Estimates from a network trained on simulations for materials that may not exist (not first-principles results)

Calculations on the neutral Se vacancy in K7Na7Ca3TeSe16 (R3m) (Se-rich conditions) with ML-r²SCAN+rVV10 yield a defect formation energy of 0.4 eV.
Calculations on the neutral Sn vacancy in Tc-Co-Sn compound TcCo4Sn6 (I-42m) (Sn-rich conditions) with ML-r2SCAN yield a defect formation energy of 1.7 eV.